* Pbam Bi2Al4O9(010)/Fddd Ag2SO4(111) interface: ML-r²SCAN+rVV10 shortest distance across 2.24 Å
* P63/mmc TlInS2(0001) on P-3m1 La2O3(0001): ML-r²SCAN+rVV10 shortest distance across 3.03 Å
* I-42d ZnGeP2(100)/Fm-3m SrS(100) interface: ML-r²SCAN+rVV10 shortest distance across 2.34 Å
* Pmc21 ScAlN2(010) [wurtzite (10-10)] on R-3m NaHF2(01-12): ML-r²SCAN+rVV10 shortest distance across 2.12 Å
* R-3m NaInSe2(11-20) on C2/m Ca3V2O8(11-2): ML-r²SCAN+rVV10 shortest distance across 2.16 Å
* Pm-3m ScF3(110)/Pm-3m Po(100) interface: ML-r²SCAN+rVV10 shortest distance across 2.84 Å
* Pnma Sb2Se3(101)/P4/nmm BaHBr(001) interface: ML-r²SCAN+rVV10 shortest distance across 3.27 Å
* P63/m Si3N4(0001) on I4/mmm K2HgO2(001): ML-r²SCAN+rVV10 shortest distance across 1.72 Å